Q: What does ML-r2SCAN and HSE06 give for Y2CF2 (space group P-3m1)?
A: The electronic part of the relative permittivity (ε_el) is 5.55.

Q: What does ML-DFT (r2SCAN) give for a film of ScPd3 on β-Ga2O3 (-201)?
A: The interfacial energy per unit area (γ_int) is -0.67 J/m².

Task: estimate the ML-optB86b-vdW result for Ti2Te (space group P6_3/mmc, hexagonal).
Answer: heat of formation -0.44 eV/atom

Q: What does ML-r2SCAN+rVV10 give for melt-quenched amorphous Hf0.72Zr0.13Al0.12Si0.03OxNy (N/(N+O) = 0.5) (remark: a learned potential made the glass)?
A: The mass density ρ_m is 8.68 g/cm³.

Q: What does ML-DFT (r2SCAN) give for melt-quenched amorphous WO3-GeO2-SiO2-Y2O3 (30.9 mol% GeO2, 14.9 mol% SiO2 and 6.4 mol% Y2O3, balance WO3) (remark: a learned potential made the glass)?
A: The DC dielectric constant is 8.1.

Task: estimate the ML-hybrid DFT (HSE06) result for the (010) surface plane of Li3TlGa2O6 (space group Cmc2_1, orthorhombic) (from the bulk band edges).
Answer: ionization potential 7.23 eV

Q: What does ML-r2SCAN+rVV10 with HSE06 band edges give for the monolayer InSe/Pd (111) interface (remark: this method failed a lab check)?
A: The electron injection barrier is 0.65 eV.

Q: What does ML-r2SCAN+U+rVV10 and HSE06 give for CsMn4NCl6 (space group F-43m)?
A: The electronic part of the relative permittivity (ε_el) is 3.23.